Predictions of a model fitted to DFT for possibly hypothetical materials

We ran ML-r2SCAN on Mg2In2Te5 (space group C2) and found that its ⟨ω_ph⟩ is 127 1/cm.

We ran ML-r2SCAN on Sr2AlSbO6 (space group Pm-3m) and found that its ⟨ω_ph⟩ is 350 1/cm.

When IrRb2OCl5 (space group Cmcm) is calculated with ML-r2SCAN+rVV10, the ⟨ω_ph⟩ is 179 1/cm.

When Se2S (space group P21) is calculated with ML-r2SCAN+rVV10, the ⟨ω_ph⟩ is 161 1/cm.

We ran ML-r2SCAN on TaGa3O7 (space group P-1) and found that its ⟨ω_ph⟩ is 386 1/cm.

When TiCa2O4 (space group P4322) is calculated with ML-r2SCAN, the ⟨ω_ph⟩ is 346 1/cm.

We ran ML-r2SCAN on LiHfO5P (space group I-4) and found that its ⟨ω_ph⟩ is 464 1/cm.

When KCo4P3O12 (space group Pnnm) is calculated with ML-r2SCAN+U, the ⟨ω_ph⟩ is 449 1/cm.